Predictions of a model fitted to DFT for possibly hypothetical materials (not simulated directly):

With ML-r2SCAN+rVV10, we obtain for orthorhombic As2O5(100) with a hexagonal Ti2InN(0001) overlayer (remark: this method failed a lab check) an interfacial work of separation of 6.53 J m⁻².
Calculations on hexagonal CuScO2(11-20) with a tetragonal FeGa3(001) overlayer with ML-r2SCAN+rVV10 (remark: this method failed a lab check) yield an interfacial work of separation of 1.53 J m⁻².
With ML-r2SCAN+rVV10, we obtain for hexagonal MoSe2(0001) with a monoclinic V2O5(001) overlayer (remark: this method failed a lab check) an interfacial work of separation of 0.31 J m⁻².
Calculations on orthorhombic YF3(010) with a cubic HfRu(110) overlayer with ML-r2SCAN+rVV10 (remark: this method failed a lab check) yield an interfacial work of separation of 0.89 J m⁻².